Task: estimate the ML-r2SCAN meta-GGA result for Si0.51La0.28Al0.21O1.755 glass (remark: a learned potential made the glass).
Answer: estimated band gap Eg including band-tail states 4.44 eV

Task: estimate the ML-r2SCAN+U result for the (010) surface of NiMoO4 (Cmcm) (from the bulk band edges).
Answer: valence band maximum below the vacuum level 9.25 eV